Please note that all values here are machine-learned estimates of the indicated method's results, not actual calculations or measurements. Some random noise has been added.

Estimated HSE06 predicts the trap binding energy (last interstitial only, all species neutral, positive if trapped) for Si (Fd-3m) containing interstitial Hf attached to a cluster of three Sb substituted next to a vacancy to be 2.0 eV.
With exchange and correlation described by estimated HSE06, the trapping energy (energy released when the neutral cluster binds one more neutral interstitial) for the W interstitial attached to a vacancy whose nearest neighbours include two N in silicon is 2.2 eV.
Note that the estimated HSE06 neutral binding energy (referenced to the two isolated neutral defects, positive if pairing is favoured) for a single Ba atom replacing Ge and a single Te atom replacing Ge on neighbouring sites in Ge (Fd-3m) is 2.4 eV.
According to estimated HSE06, the defect-defect binding energy for silicon containing the Ca_Si substitutional defect and Se occupying one Si site as nearest neighbours (remark: all defects neutral) equals 2.9 eV.
Our estimated HSE06 estimate of the defect-pair binding energy for one Ca atom in place of a host Ge atom and interstitial vanadium in adjacent positions in the SiGe lattice (remark: all defects neutral) is 2.3 eV.
For a pair of adjacent defects in SiGe, ordered as zinc blende (the real alloy is random) comprising the N_i defect and substitutional vanadium on the Si site, we find the estimated HSE06 association energy (energy released on pairing, with all species neutral) to be 2.70 eV.
The binding energy obtained with estimated HSE06 for a complex of substitutional O on the Ge site and Mg occupying one Ge site at nearest-neighbour separation in Ge (Fd-3m) (remark: all defects neutral) is 2.49 eV.
The pair binding strength (energy by which the neutral pair lies below its separate neutral constituents) for the nearest-neighbour pair of the Cu-on-Ge substitution and the Al interstitial in Ge, according to estimated HSE06, is about 2.8 eV.
In the estimated HSE06 description of one Ta atom in an interstitial position added to a vacant site bordered by one Se in substitutional positions in germanium, the incremental binding energy (separate cluster and interstitial minus the combined complex, all neutral) is about 3.0 eV.
In the case of a vacant site bordered by three C and one Be in substitutional positions in Ge (Fd-3m), the total binding energy (energy released on assembling the neutral cluster from isolated neutral defects) from estimated HSE06 is 1.2 eV.
According to estimated HSE06, the pair binding energy for a defect pair in SiGe, ordered as zinc blende (the real alloy is random) with interstitial Ni next to a single Na atom replacing Si (remark: all defects neutral) equals 2.06 eV.
Using estimated HSE06, we find that the interstitial binding energy (relative to the existing neutral cluster and a distant neutral interstitial, positive if bound) for the Fe_i defect added to a monovacancy with two In substituted in its first shell in germanium is 1.85 eV.
Property: interstitial trapping energy (energy before capture minus energy after, neutral charge states throughout); system: the MgV cluster in Ge (Fd-3m) with interstitial Zn attached; estimated HSE06 value: 3.1 eV.
For a system consisting of a monovacancy with one Zn substituted in its first shell in germanium after capturing a single Fe interstitial, the estimated HSE06 trap binding energy (last interstitial only, all species neutral, positive if trapped) is about 3.3 eV.
The estimated HSE06 neutral-interstitial binding energy for germanium containing the N interstitial attached to a dopant-vacancy complex of composition C2V is 3.5 eV.
In the case of an interstitial vanadium atom attached to a complex of one vacancy and three As on adjoining lattice sites in silicon, the trap binding energy (last interstitial only, all species neutral, positive if trapped) from estimated HSE06 is 2.43 eV.
